Lithium substituting for magnesium in Ca₂MgO₃ in P3̄m1 was studied in ML-HSE06 (remark: further charges may be stable), where its transition level ε(0/-) measured from the VBM equals 0.54 eV.
Within ML-r2SCAN with HSE06 band edges, Sr vacancy in Sr2Bi2CuTi3O12 in C2 (remark: further charges may be stable) is found to have a transition level ε(0/-) measured from the VBM of 0.64 eV.
Within ML-r2SCAN with HSE06 band edges, Ni on Be's site in BeB4S7 in C2 (remark: further charges may be stable) is found to have a transition level ε(0/-) measured from the VBM of 2.16 eV.
Al on Si's site in Si3P4 in P-43m was studied in ML-r2SCAN with HSE06 band edges (remark: further charges may be stable), where its transition level ε(0/-) measured from the VBM equals 0.11 eV.
Sulfur substituting for iodine in BaEu₂Nb₃I₁₅O₄₈ in Pm was studied in ML-r2SCAN with HSE06 band edges (remark: further charges may be stable), where its transition level ε(0/-) measured from the VBM equals 2.08 eV.
Within ML-r2SCAN with HSE06 band edges, nickel substituting for zinc in CaZn₃(CO₃)₄ in R32 (remark: further charges may be stable) is found to have a transition level ε(0/-) measured from the VBM of 4.90 eV.
Within ML-r2SCAN with HSE06 band edges, hydrogen in an interstitial position in ordered Ba₀.₅Sr₀.₅S in P4/mmm (remark: further charges may be stable) is found to have a transition level ε(0/-) measured from the VBM of 2.20 eV.
Sulfur substituting for fluorine in Ba₂Cl₃F₁₃ in P1 was studied in ML-r2SCAN with HSE06 band edges (remark: further charges may be stable), where its transition level ε(0/-) measured from the VBM equals 3.26 eV.